Machine-learning estimates, not calculations

bcc W(100) on tetragonal NbP(101) was studied in estimated r²SCAN+rVV10, where its work of separation equals 5.1 J/m².